Estimates for ideal, clean interfaces

Q: What does ML-estimated r2SCAN+rVV10 give for cubic Li₃Sb (111) covered by cubic ZrB₁₂ (111) (remark: this method failed a lab check: work of separation)?
A: The work of separation is 1.94 J/m².

Q: What does ML-estimated r2SCAN+rVV10 give for rhombohedral PtTe (0001) covered by cubic Ti₂C (111)?
A: The work of separation is 2.83 J/m².

Q: What does ML-estimated r2SCAN+rVV10 give for η′-Cu₆Sn₅ (110) covered by hexagonal YCu₅ (101̄0)?
A: The work of separation is 2.7 J/m².

Q: What does ML-estimated r2SCAN+rVV10 give for monoclinic HgCdO₂ (111̄) covered by cubic TiC (100) (remark: this method failed a lab check: work of separation)?
A: The work of separation is 1.21 J/m².

Task: estimate the ML-estimated r2SCAN+rVV10 result for Cmc21 Sr2Nb2O7(010) on P-62m CaP(10-10).
Answer: work of separation 1.14 J/m²

Task: estimate the ML-estimated r2SCAN+rVV10 result for cubic PbTe (100) covered by L12 VRh₃ (111) (remark: this method failed a lab check: work of separation).
Answer: work of separation 2.12 J/m²

Task: estimate the ML-estimated r2SCAN+rVV10 result for cubic ScSe (100) covered by orthorhombic YGe₃ (010).
Answer: work of separation 2.34 J/m²

Task: estimate the ML-estimated r2SCAN+rVV10 result for cubic BaF₂ (110) covered by hexagonal LaCu₂ (101̄0) (remark: this method failed a lab check: work of separation).
Answer: work of separation 0.94 J/m²

Q: What does ML-estimated r2SCAN+rVV10 give for hexagonal ZrB₂ (112̄0) covered by fcc Al (111)?
A: The work of separation is 3.27 J/m².

Task: estimate the ML-estimated r2SCAN+rVV10 result for rhombohedral KErTe₂ (0001) covered by rhombohedral Ca₂PI (0001).
Answer: work of separation 0.23 J/m²

Task: estimate the ML-estimated r2SCAN+rVV10 result for rhombohedral SnSb₂Te₄ (0001) covered by orthorhombic V₆Si₅ (110) (remark: this method failed a lab check: work of separation).
Answer: work of separation 1.74 J/m²

Task: estimate the ML-estimated r2SCAN+rVV10 result for I4/mmm La2O2Te(102) on P-3m1 CaCd2P2(0001).
Answer: work of separation 0.79 J/m²